Rough figures, taken from calculations and perturbed at random

When F on S's site next to P on S's site in 2H-MoS2 (P63/mmc) is calculated with approximate DFT-HSE06, the pair binding energy for (F_S–P_S) (q = 0) formed from F_S (q = +1) + P_S (q = -1) (> 0 is attractive) is 0.35 eV.
When Siᵢ diffusion in rhombohedral LiTaO₃ (q = +2) is calculated with approximate DFT-HSE06, the barrier to long-range migration in three dimensions is 3 eV.